Surrogate-model predictions

## In0.4375Al0.5625As0.4375Sb0.5625/Ga0.4375Al0.5625As0.125P0.875 heterojunction, (001) orientation, at the in-plane lattice constant of In0.25Al0.75As
ML-HSE06+SOC results
remark: this method failed a lab check
valence band offset ΔEv (positive if lower in the second layer): 0.9 eV

## In0.125Al0.25Ga0.625As/germanium heterojunction, (001) orientation, at the in-plane lattice constant of InP
ML-HSE06+SOC results
remark: this method failed a lab check
valence band offset ΔEv (positive if lower in the second layer): -0.7 eV

## Zn0.3125Mg0.6875Se0.3125Te0.6875/In0.3125Al0.5625Ga0.125Sb heterojunction, (001) orientation, at the in-plane lattice constant of MgS0.3125Te0.6875
ML-HSE06+SOC results
remark: this method failed a lab check
valence band offset ΔEv (positive if lower in the second layer): -1.3 eV

## Si0.8125Ge0.1875/Si0.1875Ge0.8125 heterojunction, (001) orientation, at the in-plane lattice constant of Ge
ML-HSE06+SOC results
remark: this method failed a lab check
valence band offset ΔEv (positive if lower in the second layer): -0.3 eV